LiNb13O33 (C2) by ML-r2SCAN -> electron band mass 1.1 m_e
F-43m ScNiSb(110)/I4/mmm TiGa3(112) junction by ML-r2SCAN+rVV10 (remark: this method failed a lab check) -> interface separation energy 2.4 J/m^2
tetragonal Nb2Ni9Y (P4/m) by ML-r2SCAN -> plasma frequency 2.5 eV
trigonal HfLaO6Ta (P312), temp. 300 K by ML-r2SCAN -> isotopically pure lattice thermal conductivity 4 W/(m K)
P63/mmc V2GaC(0001) on F-43m AlAs(111)B, fit 2 by ML-r2SCAN+rVV10 with HSE06 band edges (remark: this method failed a lab check) -> Schottky barrier Φn 0.9 eV
tetragonal ordered Al0.5Ga0.5As (P-4m2), As_i by ML-HSE06 (remark: further charges may be stable) -> (+/0) level relative to the valence band maximum 0.8 eV
monoclinic Ga4O8Ti (C2/m), Ti_Ga, at the allowed chemical potentials that minimize its formation energy by ML-r2SCAN with HSE06 band edges (remark: further charges may be stable) -> defect formation energy at mid-gap -1.3 eV
tetragonal Cu3GeO4 (P42/mmc) by ML-r2SCANh -> heat of formation -1.0 eV per atom